Machine-learning estimates, not calculations

* rhombohedral Ni<sub>3</sub>C(01-12)/cubic TmTl(111): ML-estimated r2SCAN+rVV10 ideal work of separation (W<sub>sep</sub>) 3.55 J m-2
* rhombohedral PtCoO<sub>2</sub>(01-12)/tetragonal TbVO<sub>4</sub>(100): ML-estimated r2SCAN+rVV10 (remark: this method failed a lab check: work of separation) ideal work of separation (W<sub>sep</sub>) 1.21 J m-2
* cubic NiSi<sub>2</sub>(110)/orthorhombic PtGe<sub>2</sub>(010): ML-estimated r2SCAN+rVV10 ideal work of separation (W<sub>sep</sub>) 1.89 J m-2
* cubic Fe<sub>4</sub>N(100)/hexagonal Mg(0001): ML-estimated r2SCAN+rVV10 ideal work of separation (W<sub>sep</sub>) 2.51 J m-2